Neural-network predictions for known or invented materials (not first-principles results)

ML-r²SCAN run on CsLaAu4 [P4/nbm], (100) surface plane finished: work function Φ = 3.1 eV
an ML model of the study of adsorption in HSE06+D4 (starting from r2SCAN+rVV10's structures) run on BiRh2Si3 [P2_1/m], (100) surface plane finished: HSE06-D4 Ead of C = 3.7 eV
an ML model of a dielectric-dependent hybrid + SOC run on SrSnxTi1−xO3 (x = 0.5)/CaHfxSn1−xO3 (x = 0.25) heterojunction, pseudomorphic on SrTiO3(001) (remark: this method failed a lab check) finished: barrier height for electrons going from SrSn0.5Ti0.5O3 to CaHf0.25Sn0.75O3 = 0.2 eV
ML-r²SCAN run on Zn in the Mo matrix (T = 700 K) finished: free energy of solute segregation to grain boundaries = -0.5 eV
ML-r²SCAN run on MnGaAl3 [R-3m], (01-18) surface plane finished: work function Φ = 4.2 eV
ML-r²SCAN run on crystalline TaSb on amorphous Al2O3 with 4.5 O/nm² between them (remark: a learned potential made the glass) finished: unrelaxed work of separation = 1.7 J/m2
ML-r2SCAN with HSE06's shift run on non-crystalline Si-Al-B-Y-O (cation ratio Si:Al:B:Y = 49:21:20:10) (remark: a learned potential made the glass; this method failed a lab check) finished: estimated optical band gap (Tauc) = 6.8 eV
ML-r2SCAN with HSE06 band edges run on BiScO3 [Pnma], V on Sc's site (remark: further charges may be stable) finished: acceptor ionization energy (0/-) = 2.9 eV
ML-r2SCAN+rVV10 run on Tl2Zn2CdTe2Se4 [I-4] finished: static dielectric constant ε0 = 15
ML-r²SCAN run on Na2AgAlP2 [Ibam] finished: r2SCAN-calculated ε_inf = 7.6
ML-r2SCAN+rVV10 with HSE06 band edges run on Fm-3m Au(111) on Pnma CaZrO3(001), fit 2 (remark: this method failed a lab check) finished: n-type Schottky barrier height = 2.6 eV
ML-r²SCAN run on YNiGa [P-62m], V_{Y}×, Y-rich growth conditions finished: formation energy = 3.4 eV
ML-r²SCAN run on Gd2Ni2Pt [Immm], (010) surface plane finished: work function Φ = 3.5 eV
ML-r2SCAN+rVV10 with HSE06 band edges run on film of Mg(0001) on LaScO3(100) finished: n-type Schottky barrier height = 1.5 eV
ML-r²SCAN run on PtB [Pnma], (211) surface plane finished: work function Φ = 5.2 eV
ML-r²SCAN run on RbRh6In5 [C2/m] finished: enthalpy of formation = -0.3 eV per atom
ML-r²SCAN run on Ru in Ir at 700 K finished: free energy of solute segregation to grain boundaries = -0.1 eV
ML-r2SCAN+rVV10 with HSE06 band edges run on Pt(100)/RbSmS2(10-11) Schottky contact, coincidence cell 2 (remark: this method failed a lab check; 4f levels left out) finished: n-type Schottky barrier height = 1.2 eV
an ML model of a dielectric-dependent hybrid + SOC run on KTa0.25Nb0.75O3/PbTiO3 on SrTi0.75Ge0.25O3(001) (remark: this method failed a lab check) finished: barrier height for electrons going from KTa0.25Nb0.75O3 to PbTiO3 = 0.5 eV
ML-r²SCAN run on CoIn gate electrode on amorphous HfSiO4, interfacial oxygen 4.5 nm⁻² (remark: a learned potential made the glass; this method failed a lab check) finished: effective gate work function φm,eff = 4.9 eV
ML-r2SCAN+rVV10 run on Sc3SbP [Pmmn], (001) surface plane finished: γ_surf = 1.1 J/m2
ML-r2SCAN+rVV10 run on YF3(101) grown on polar orthorhombic ZrO2(110) (remark: this method failed a lab check) finished: ideal work of separation (W_sep) = 1.5 J/m2
ML-r2SCAN+rVV10 run on Ca3Ge2O7 [P21/c], (11-1) surface finished: γ_surf = 1.0 J/m2
ML-r2SCAN, from the Fermi surface run on TmRuGe [Cmcm] finished: ⟨ωp⟩ = 3.7 eV
ML-r²SCAN run on La3CuGa3Ge2 [P-62m] finished: bulk modulus B0 = 68 GPa
ML-r2SCAN+rVV10 run on amorphous Hf54Ca43Al3 oxide (remark: a learned potential made the glass) finished: ρ = 6.6 g cm⁻³
ML-HSE06 run on C12H10N2O [Pc], N vacancy (remark: further charges may be stable) finished: (+/0) donor level above the valence band = 0.4 eV
ML-r2SCAN+rVV10 with HSE06 band edges run on Ge2SeS [Pmc2_1], N_{S}, optimal growth conditions for forming the defect (remark: further charges may be stable) finished: formation energy (EF = Eg/2) = 1.8 eV
ML-HSE06 run on NiMnSe3 [Fm-3m] finished: estimated band gap = 0.0 eV
ML-r²SCAN run on AgPd3S4 [Pm-3n] finished: bulk modulus B0 = 114 GPa
ML-HSE06 run on PbNd3MgSb3O14 [R-3m] (remark: 4f levels left out) finished: estimated band gap = 3.8 eV
ML-r²SCAN run on C8H11N5O4 [I-4], (110) surface plane, from the bulk band edges finished: ionization potential = 6.3 eV